Estimates for ideal, clean interfaces

[ML-r2SCAN+rVV10] Fd-3m PrPt2(100) on Pnma ZrGe(110): interface separation energy = 3.02 J m⁻²
[ML-r2SCAN+rVV10] Li2CO3(001)/Au(111) interface (remark: this method failed a lab check: a work of adhesion's change between two substrates): work of interfacial separation per unit area = 0.44 J m⁻²
[ML-r2SCAN+rVV10] WC(10-10) (P-6m2)/Cs2O(0001) (R-3m) junction (remark: this method failed a lab check: work of separation): interface separation energy = 0.79 J m⁻²
[ML-r2SCAN+rVV10] NbP(001) (I4_1md)/TiNiSn(110) (F-43m) junction (remark: this method failed a lab check: work of separation): interface separation energy = 3.81 J m⁻²